## Ge2S3 (space group C2), Ge vacancy
ML-HSE06 results
remark: further charges may be stable
(0/-1) CTL above the VBM: 1.4 eV

## NaLi2TiF8 (space group P2/m), F vacancy
ML-r²SCAN with HSE06 band edges results
remark: further charges may be stable
(0/-1) CTL above the VBM: 4.1 eV

## Ag$_3$TaS$_4$ (space group P$\bar{4}$3m, #215), fluorine substitutional on sulfur
ML-HSE06 results
remark: further charges may be stable
(0/-1) CTL above the VBM: 1.9 eV

## ordered MgSe$_{0.5}$S$_{0.5}$ (space group P3m1, #156), fluorine substitutional on sulfur
ML-HSE06 results
remark: further charges may be stable
(0/-1) CTL above the VBM: 3.4 eV

## Ca(SCN)2 (space group C2/c), interstitial H
ML-r²SCAN with HSE06 band edges results
remark: further charges may be stable
(0/-1) CTL above the VBM: 2.4 eV

## AuTh2Nb3O12 (space group C2/c), Ni on Au's site
ML-r²SCAN with HSE06 band edges results
remark: further charges may be stable
(0/-1) CTL above the VBM: 2.6 eV

## Ba3Al3As5 (space group R-3c), Co on Al's site
ML-r²SCAN+rVV10 with HSE06 band edges results
remark: further charges may be stable
(0/-1) CTL above the VBM: 0.5 eV

## ordered In$_{0.875}$Al$_{0.125}$P (space group F$\bar{4}$3m, #216), magnesium substitutional on indium
ML-HSE06 results
remark: further charges may be stable
(0/-1) CTL above the VBM: 0.1 eV

## GaTeCl (space group Pnnm), Ge on Ga's site
ML-HSE06 results
remark: further charges may be stable
(0/-1) CTL above the VBM: 2.0 eV

## BeSiS3 (space group C2221), Ni on Be's site
ML-DD-RSH-CAM results
remark: further charges may be stable
(0/-1) CTL above the VBM: 3.1 eV

## La$_3$Au$_3$Bi$_4$ (space group I$\bar{4}$3d, #220), carbon substitutional on bismuth
ML-HSE06 results
remark: further charges may be stable
(0/-1) CTL above the VBM: 0.2 eV

## Li$_2$PbS$_2$ (space group P$\bar{3}$m1, #164), lithium vacancy
ML-r²SCAN+rVV10 with HSE06 band edges results
remark: further charges may be stable
(0/-1) CTL above the VBM: 0.2 eV

## beta-CaB$_4$O$_7$, nitrogen substitutional on oxygen
ML-HSE06 results
remark: further charges may be stable
(0/-1) CTL above the VBM: 2.3 eV

## FeSe$_2$ (space group Pnnm, #58), antimony substitutional on selenium
ML-HSE06 results
remark: further charges may be stable
(0/-1) CTL above the VBM: 0.7 eV

## Hf$_2$N$_2$Se (space group P6$_3$/mmc, #194), zinc substitutional on hafnium
ML-r²SCAN with HSE06 band edges results
remark: further charges may be stable
(0/-1) CTL above the VBM: 0.0 eV

## CdAlSbSe (space group R3m, #160), tin substitutional on antimony
ML-r²SCAN+rVV10 with HSE06 band edges results
remark: further charges may be stable
(0/-1) CTL above the VBM: 0.4 eV